Ta3GeAs3P3O24 [P-3, no. 147] was studied in ML-DFT-r2SCAN, where its electron effective mass equals 3.5 m_e.
AgAlO2 (silver aluminum oxide) [P2_1/m, no. 11] was studied in ML-DFT-r2SCAN, where its estimated bandgap energy equals 1.76 eV.
Within ML-DFT-r2SCAN, intermetallic WCu3 (100) [P4/mmm, no. 123] is found to have a work function φ of 4.43 eV.
Within ML-DFT-r2SCAN, Ba6NpCrTe9 [P63/mmc] is found to have a formation energy from the elements of -1.75 eV atom⁻¹.
Ga/HfO2, with 7 interfacial O atoms per nm² was studied in ML-DFT-r2SCAN (remark: a learned potential made the glass), where its unrelaxed W_sep equals 3.06 J/m2.
cubic NaF(100) deposited on rhombohedral Al2O3(01-12) was studied in ML-r²SCAN+rVV10 with HSE06 band edges, where its valence band discontinuity ΔEv (positive if higher in NaF) equals -2.99 eV.
Within ML-r²SCAN with HSE06 band edges, a film of Zr2Si on 3C-SiC(100) (remark: this method failed a lab check) is found to have an n-type barrier height of 0.46 eV.
Ba2TiO5 (100) [Pmmn, no. 59] was studied in ML-DFT-r2SCAN, where its surface energy per unit area equals 0.62 J/m2.
intermetallic La4MgAg3 (111) [Pmmm, no. 47] was studied in ML-DFT-r2SCAN, where its work function φ equals 2.92 eV.
Within ML-r²SCAN+rVV10, NaBi3S5 (sodium bismuth sulfide) [C2/m, no. 12] (remark: without LO-TO splitting) is found to have a highest-frequency Γ mode without LO–TO splitting of 297 cm-1.
Within ML-r²SCAN+rVV10, the Mo(100)/monolayer MoSSe (Se side down) contact is found to have an unrelaxed work of adhesion of 1.99 J/m2.
The neutral oxygen vacancy in TaPdSrKO6 [Pnnm, no. 58] (at the O-rich extreme) was studied in ML-r²SCAN+rVV10, where its formation energy E_f equals 2.14 eV.
Within ML-r²SCAN+rVV10, glassy Ge0.64Te0.2As0.16 (remark: a learned potential made the glass) is found to have a Young's modulus of 48.4 GPa.
Within ML-r²SCAN+D4, a (11-20) slab of Cs4BaI6 (cesium barium iodide) [R-3c, no. 167] is found to have a valence band maximum below the vacuum level of 5.68 eV.
Within ML-r²SCAN+rVV10, Cu3TlTiLiK3Cl12 [P312, no. 149] is found to have an electron effective mass of 11.2 m_e.
amorphous B74Bi26 oxide was studied in ML-r²SCAN with HSE06's shift (remark: a learned potential made the glass; this method failed a lab check), where its estimated Eg (Tauc) equals 4.57 eV.
BaAgFe2O5 (barium silver iron oxide) [Pmma, no. 51] was studied in ML-r²SCAN+U, where its B0 equals 124 GPa.
the junction between Zn0.3125Cd0.6875Se and In0.75Al0.25P, coherently strained to (001)-oriented InP was studied in ML-HSE06 + SOC (remark: this method failed a lab check), where its valence band discontinuity ΔEv (positive if higher in Zn0.3125Cd0.6875Se) equals -0.28 eV.
Within ML-r²SCAN+rVV10, B8H16CuN6O7 [P-1, no. 2] is found to have an estimated bandgap energy of 1.76 eV.
a film of Ti2Ga on c-BN(001) was studied in ML-DFT-r2SCAN, where its γ_int equals 2.59 J/m2.
NbV7F16 (niobium vanadium fluoride) [R3, no. 146] (at a temperature of 300 K) was studied in ML-r²SCAN+U, where its isotopically pure lattice thermal conductivity equals 4.9 W/mK.
a film of tetragonal Hf2Ge(211) on cubic CeO2(110) was studied in ML-r²SCAN+rVV10 with HSE06 band edges (remark: this method failed a lab check), where its n-type barrier height equals 0.66 eV.
Within ML-DFT-r2SCAN, the (01-12) surface of YMg2Si2 [P-3m1] is found to have a work function φ of 3.92 eV.
Within ML-DFT-r2SCAN, Ac and Te on each other's sites in Ac4GeTe3 [Cmmm] (charge: 0) is found to have an E_f (close antisite pair) of 5.24 eV.